Predictions of a model fitted to DFT for possibly hypothetical materials (not calculations)

Calculations on the GaAsSb (37.5% Sb)–In0.5625Ga0.4375As0.0625P0.9375 heterointerface (substrate: InP(110)) with ML-HSE06 with spin–orbit coupling (remark: this method failed a lab check) yield a valence band offset of the first layer with respect to the second layer of 0.6 eV.